Compound & Space group & Functional & Remark & Result \\
\hline
tetragonal Co3In2Mg4H6 & I4mm & ML-r²SCAN & - & compression modulus 76 GPa \\
orthorhombic AlScCa2O5(210) surface & Pnma & ML-r2SCAN+rVV10 & - & ionization potential 5.64 eV \\
amorphous Zr-La-O-N (cation ratio Zr:La = 88:12, N/(N+O) = 0.06) & - & ML-r2SCAN+rVV10 & a learned potential made the glass & formation energy E_f -3.55 eV per atom \\
amorphous Ge–Sb–Se (37 at.% Ge, 14 at.% Sb and 49 at.% Se) & - & ML-r2SCAN+D3 & a learned potential made the glass & predicted electronic band gap ignoring tail states 1.34 eV \\
Ni(111) on SiC(110) (zinc blende structure) & - & ML-r2SCAN+rVV10 & this method failed a lab check & work of separation (WoS) 3.73 J m-2 \\
monoclinic Ti11La24GeO60(001) surface & Pm & ML-r²SCAN & - & ionization potential 5.29 eV \\
Zn(0001)/single-layer SnO & - & ML-r2SCAN+rVV10 & - & unrelaxed work of separation W_sep 0.40 J m-2 \\
triclinic RhScCa2O5 & P1 & ML-r²SCAN & - & high-frequency dielectric constant ε_∞ 5.27 \\
HfSiO4(100) (I4_1/amd)/GeTe(11-20) (R3m) junction & - & ML-r2SCAN+rVV10 & this method failed a lab check & work of interfacial separation 0.54 J m-2 \\
YNi2(110) (Fd-3m)/PmPo(100) (Fm-3m) junction & - & ML-r2SCAN+rVV10 & this method failed a lab check & work of interfacial separation 1.97 J m-2 \\
orthorhombic IrAgGeS4 & Imma & ML-r²SCAN & - & low-frequency dielectric constant 13.7 \\
CuScO2(11-22) (P6_3/mmc) covered by InGaP2(001) (P-4m2) [zincblende (100)], fit 4 & - & ML-r2SCAN+rVV10 with HSE06 band edges & - & valence band offset of InGaP2 with respect to CuScO2 1.07 eV \\